## BaW/a-HfO2
ML-r2SCAN results
remark: a learned potential made the glass
ideal work of separation with unrelaxed surfaces: 2.27 J m⁻²

## Zn2V2O7 [P-1], (010) surface, from the bulk band edges
ML-r2SCAN results
valence band maximum below the vacuum level: 7.57 eV

## orthorhombic Au3Rh2Ni2Ti [Cmcm, no. 63]
ML-r2SCAN results
ΔEf: -0.24 eV per atom

## amorphous Mg65Al20Ta8Si7 oxide
an ML model of a learned potential results
dens.: 3.62 g/cm^3